Surrogate-model predictions

1. GeSbTeSe glass (atomic ratio Ge:Sb:Te:Se = 6:9:64:21): ML-HSE06 (remark: a learned potential made the glass) estimated band gap excluding tail states 1.28 eV
2. TaGeS glass (atomic ratio Ta:Ge:S = 10:3:87): ML-r2SCAN+D3 (remark: a learned potential made the glass) estimated band gap excluding tail states 1.99 eV